{"formula": "Cu3FeRh4O9", "sg": "P-6m2, no. 187", "xc": "ML-r²SCAN+U", "remark": "without LO-TO splitting", "highest zone-center phonon frequency [cm⁻¹]": 690}
{"formula": "YAuSe2", "sg": "Pnnm", "xc": "ML-r²SCAN+rVV10", "remark": "without LO-TO splitting", "highest zone-center phonon frequency [cm⁻¹]": 239}
{"formula": "Ag2Sr(NO3)4", "sg": "I-42m, no. 121", "xc": "ML-r2SCAN meta-GGA", "remark": "without LO-TO splitting", "highest zone-center phonon frequency [cm⁻¹]": 1462}
{"formula": "LiInP2O7", "sg": "P21", "xc": "ML-HSE06 hybrid DFT", "remark": "without LO-TO splitting", "highest zone-center phonon frequency [cm⁻¹]": 1238}